Values estimated by a neural network for known or invented materials (not simulated directly).

Q: What does ML-r2SCAN meta-GGA give for the (11-1) surface of Hg7Zn8SnS16 (P1)?
A: The surface energy γ is 0.31 J m-2.

Q: What does ML-r2SCAN meta-GGA give for the (130) surface of TaCoNi2 (Amm2)?
A: The surface energy γ is 2.76 J m-2.